Values estimated by a neural network for real and hypothetical materials (not simulated directly):

According to ML-r2SCAN+rVV10, the Sb(0001)–YF₃(010) interface (remark: this method failed a lab check) has a work of interfacial separation per unit area of 0.21 J/m².
At the ML model of a learned potential level, amorphous Se₆₀Sb₂₁Te₁₉ shows a dens. of 5.14 g/cm3.
According to ML-r2SCAN and r2SCAN+rVV10, Sr2CaAl2As4 [C2/m] has an optical dielectric constant of 8.9.
According to ML-RPBE, a (112̄1)-oriented surface of NpIr₃Ga₂ [P6/mmm] has a NH₂ adsorption energy using the revised PBE functional of Hammer, Hansen and Nørskov of -0.42 eV.
According to ML-r2SCAN+rVV10, the Va_Pr⁰ defect in (NF₄)(PrF₄) [Pbcm] (Pr-rich) has an E_form of 16.49 eV.
According to ML-r²SCAN, the (0001) surface of SrWN2 [P63/mmc] has a valence band maximum below the vacuum level of 3.01 eV.
According to an ML model of a dielectric-dependent hybrid + SOC, Ba0.5Pb0.5SnO3/BaZr0.25Sn0.75O3 on BaSnO3(001) (remark: this method failed a lab check) has a valence band offset of the first layer with respect to the second layer of 0.38 eV.
According to ML-r2SCAN with HSE06 band edges, the WIr–InAlAs₂(110) interface (remark: this method failed a lab check) has a φBn of 0.44 eV.
At the ML-r²SCAN level, amorphous Te₇₃As₁₄Ge₁₃ (remark: a learned potential made the glass) shows a static k value of 27.5.
At the ML-r2SCAN with HSE06 band edges level, the AuZn–ZnO(101̄0) interface (remark: this method failed a lab check) shows a φBn of 0.05 eV.
According to ML-r2SCAN+rVV10, BTe [P3₁] has an E_f of 0.10 eV/atom.
According to ML-RPBE, a (001)-oriented surface of BaTi₈RuGa₂₆AlO₅ [I4mm] has an OH adsorption energy using the revised PBE functional of Hammer, Hansen and Nørskov of -0.25 eV.
According to ML-r2SCAN+rVV10, the Sb(0001)–GaPO₄(011̄2) interface (remark: this method failed a lab check) has a work of interfacial separation per unit area of 0.29 J/m².
According to an ML model of the study of a defect (r2SCAN, against HSE06's band edges, with one trapped carrier's self-interaction removed), the C_N defect in B1 AlN (remark: further charges may be stable) has a defect formation energy (DFE) with EF at the center of the band gap, under defect-favoring growth conditions of 0.14 eV.
According to ML-r2SCAN+rVV10, Y₄Te₃ [Cmmm] (remark: without LO-TO splitting) has a top zone-centre optical mode of 189 cm-1.
At the ML-r2SCAN+rVV10 level, Sm₂Ru₃Ga₅ [Ibam] shows a bulk elastic modulus of 132 GPa.
According to ML-HSE06, the Zr_Mg defect in MgZnSe₂ [Pmn2₁] (remark: further charges may be stable) has an acceptor ionization energy (−/0) of 3.11 eV.
At the ML-r2SCAN+rVV10 level, a (101̄)-oriented surface of Tl₄Si₂Te₅Se [P1̄] (from the bulk band edges) shows a valence band maximum below the vacuum level of 4.63 eV.
At the ML-HSE06 level, the (110) surface of CoGaAlO4 [P4122] (from the bulk band edges) shows a valence band maximum below the vacuum level of 6.36 eV.
According to ML-r²SCAN, Ti₃ZnN [Cmcm] has a room-temperature resistivity of 45.2 micro-ohm cm.
At the ML-r²SCAN level, LiVS₂ [P3̄1m] shows a bulk elastic modulus of 63 GPa.
At the ML-r²SCAN level, amorphous SiO₂-Al₂O₃-HfO₂ (molar ratio 51.2:19:29.8) (remark: a learned potential made the glass) shows a static k value of 7.8.
At the ML-r²SCAN level, the (110) surface of Ca2La2NiZr3O12 [P1] shows a specific surface energy of 1.29 J/m².
At the ML-r2SCANh level, BaSiP₂ [C2/c] shows a predicted band-gap energy of 1.62 eV.
At the ML-r²SCAN level, a dilute V solute in W [Im-3m] shows a dissolution energy from the elemental solute of -0.37 eV.
At the ML-HSE06 level, C₃₂H₃₆Br₂N₄ [P2₁/m] shows a predicted band-gap energy of 2.37 eV.
At the ML-r2SCAN with hybrid band edges level, a-SrO₁.₂₉Ti₀.₁₄ deposited on GaN (remark: a learned potential made the glass; this method failed a lab check) shows a conduction-edge offset (barrier for electrons) of 1.31 eV.
According to ML-r2SCAN with HSE06 band edges, the As_C defect in CaGa₂C₂ [I4/mcm] (remark: further charges may be stable) has a (0/+) level relative to the valence band maximum of 1.23 eV.
According to ML-r²SCAN, Rb₂HgSn [Cmcm] (remark: without LO-TO splitting) has a top zone-centre optical mode of 158 cm-1.
At the ML-r²SCAN level, Cr2Zn5Mn [Immm] shows an E_f of 0.00 eV/atom.
At the ML-r2SCAN+rVV10 level, MnTiSe₃ [P1̄] shows a predicted band-gap energy of 0.16 eV.
At the ML-r²SCAN level, TiGeWO₇ [P1̄] shows a predicted band-gap energy of 2.54 eV.